# Machine-learning estimates for known or invented materials

We ran ML-r2SCAN+rVV10 with HSE06 band edges on tetragonal YSi2(103) deposited on cubic Ge(111) (remark: this method failed a lab check) and found that its Φ_Bn is 0.56 eV.
When L12 NbIr3(110) deposited on TiO2(100) (P4_2/mnm) is calculated with ML-r2SCAN+rVV10 with HSE06 band edges (remark: this method failed a lab check), the Φ_Bn is 0.59 eV.
When ScNi3B2 in P6/mmm, hexagonal is calculated with ML-r²SCAN, the predicted energy gap is 0.00 eV.
We ran ML-RPBE on the (001) facet of Ni4PtCu4 in I4/mmm, tetragonal and found that its RPBE-calculated sulfur adsorption energy ΔE_S* is -1.55 eV.
When RbAgIrF6 in C2 is calculated with ML-r²SCAN (remark: without LO-TO splitting), the highest-frequency Γ mode without LO–TO splitting is 558 cm⁻¹.
We ran ML-r²SCAN on the (100) facet of ScAlPt2O8 in P2/m, monoclinic and found that its OOH adsorption energy using the regularized-restored SCAN (r²SCAN) functional is 3.98 eV.
When the (001) facet of Y2OSe2 in Pnma, orthorhombic is calculated with ML-r²SCAN, the ionization potential (IP) is 6.18 eV.
We ran ML-r2SCAN+rVV10 on amorphous La67Hf33 oxynitride with 39% N (remark: a learned potential made the glass) and found that its density is 7.20 g/cc.